Predictions of a model fitted to DFT (not simulated directly)

[ML-r2SCAN] Mg4Ga3Si9Ru16 in R-3m, rhombohedral: unscreened plasma frequency = 4.35 eV
[ML-r2SCAN] Ca6Ta2Mo5Pt15 in P-4: unscreened plasma frequency = 2.47 eV